Machine-learning estimates, not calculations

Formula; Case; Functional; Remark; (2+/+) CTL above the VBM [eV]
cubic In2O3; complex formed by fluorine at an interstitial site and iron at an interstitial site (F_i–Fe_i); ML-HSE06; shallow levels aren't counted; 0.96